Surrogate-model predictions

Compound & Symmetry & System & Functional & Result \\
\hline
4H-SiC & P6$_{3}$mc, hexagonal & tin replacing silicon complexed with oxygen replacing carbon & estimated hybrid DFT (HSE06) & binding energy of the complex (> 0 is attractive) for O$_{C}^{0}$ + Sn$_{Si}^{0}$ -> (O$_{C}$–Sn$_{Si}$)$^{0}$ 1.14 eV \\
In2O3 & Ia-3 & As migration by the interstitial mechanism, bixbyite, charge +1 & ML-predicted hybrid DFT (HSE06) & migration barrier 1.15 eV \\
CdTe & F-43m & W migration by the vacancy mechanism, zinc-blende, on Cd's site, paired with a vacancy of Cd, charge -2 & ML-estimated DFT (r2SCAN) & migration barrier 1.69 eV \\
zinc-blende SiGe & F-43m & In on Ge's site next to a vacancy of Ge, an ordered alloy & estimated hybrid DFT (HSE06) & binding energy of the complex (> 0 is attractive) for In$_{Ge}^{1-}$ + v$_{Ge}^{1-}$ -> (In$_{Ge}$–v$_{Ge}$)$^{2-}$ 0.38 eV \\